Compound & Symmetry & Case & Theory & Remark & Result \\
\hline
a-Co–Hf–Al (75 at.% Co, 13 at.% Hf and 12 at.% Al) & - & - & ML-DFT (r2SCAN) & a learned potential made the glass; the modulus is about 15% above a fully relaxed glass's & Young's modulus 147 GPa \\
a-ZrO$_{2}$ covered by crystalline W$_{3}$Y & - & - & ML-DFT (r2SCAN) & a learned potential made the glass & unrelaxed work of separation 4.1 J/m² \\
rhombohedral Pa$_{2}$O$_{4}$Te & #166 & Pa_Te + Te_Pa antisite pair, charge: 0 & ML-DFT (r2SCAN) & - & energy to exchange two nearby atoms 6.4 eV \\
triclinic Ag$_{3}$B$_{2}$Mo$_{5}$As$_{2}$ & #2 & - & ML-DFT (r2SCAN) & without LO-TO splitting & highest zone-center phonon frequency 619 cm⁻¹ \\